* Mo3Si2 (space group P4/mbm): ML-DFT (r2SCAN) stiffness matrix element C33 389 GPa
* CuHf₃Mo₈ (space group P6̄m2): ML-DFT (r2SCAN) stiffness matrix element C33 315 GPa